Estimates, from a fitted model

# ML-estimated polycrystalline bulk modulus [GPa]
Sc₃CoO₆ is 200
Cd₃In₈HgS₁₆ is 77
Sr₂AlFe₄As₄P is 71
AsCaK is 29
Ir(CoO₂)₂ is 200
Sr₂Y₁₀O₁₇ is 140
As6Se (Pmna) is 29
Li₂HfGe₂O₇ (P1̄, triclinic) is 90